a (001)-oriented Sc₂RuMn₃Si₃ surface [Amm2] was studied in ML-r²SCAN, where its surface energy per unit area equals 1.92 J m-2. Within ML-HSE, a (101̄)-oriented YLiP₄O₁₂ surface [C2/c] (from the bulk band edges) is found to have an ionization energy of 9.78 eV. Within ML-r2SCAN+rVV10, the RuO₂(101)/Ag(111) interface (remark: this method failed a lab check) is found to have a work of separation (WoS) of 1.31 J m-2. MoCu₃O₆ [P1̄] was studied in ML-HSE, where its estimated band gap equals 2.99 eV. Within an ML model of a dielectric-dependent hybrid+SOC, the interface of β-AlGaO₃ with β-Al₁.₅In₀.₂₅Ga₀.₂₅O₃ on β-Al₀.₇₅Ga₁.₂₅O₃(2̄01) (remark: this method failed a lab check) is found to have a barrier height for holes going from the first layer to the second layer of -0.08 eV. A pair of As_Bi and Bi_As antisite defects in BiCa₂Ba₂AsO [Pmmn] (charge: 0) was studied in ML-r²SCAN, where its formation energy of a close antisite pair equals 0.05 eV. Within ML-r²SCAN, CrLaGe₃ [P6₃/mmc] is found to have a room-temperature resistivity of 85 uOhm cm. the NiSi₂(111)/monolayer GaS contact was studied in ML-r2SCAN+rVV10, where its energy per unit area to separate the interface into unrelaxed slabs equals 0.30 J m-2. Within ML-r2SCAN+rVV10 with HSE06 band edges, a bromine dopant on a selenium site in ordered MgTe₀.₅Se₀.₅ [P3m1] (remark: further charges may be stable) is found to have a transition level ε(0/+) measured from the VBM of 2.70 eV. an amorphous SiO₂/HfO₂ gate stack with 75% Al–25% C oxide dipole layer was studied in ML-r²SCAN (remark: a learned potential made the glass; this method failed a lab check; the HfO2 is largely crystalline), where its threshold voltage shift ΔVth equals 0.085 V. the interface of Al₀.₈₇₅In₀.₁₂₅P with GaP on GaAs(001) was studied in ML-HSE06+SOC (remark: this method failed a lab check), where its barrier height for electrons going from the first layer to the second layer equals 0.21 eV. Within ML-r2SCAN+U, a (001)-oriented Ga₂Sm₂CaO₇ surface [Cc] (from the bulk band edges) (remark: 4f levels left out) is found to have an ionization energy of 5.88 eV. Within ML-r²SCAN, a (100)-oriented TiCdSb₂O₈ surface [Immm] is found to have a surface energy per unit area of 0.98 J m-2. a (001)-oriented ZnS surface [P4₂/mnm] (from the bulk band edges) was studied in ML-r²SCAN, where its ionization energy equals 6.21 eV. Sc₂KRbS₄ [I422] was studied in ML-r2SCAN+rVV10, where its estimated band gap equals 2.55 eV. Hf₆Sb₁₄Te₈₀ glass was studied in ML-r²SCAN (remark: a learned potential made the glass), where its dielectric constant κ (static) equals 39.1.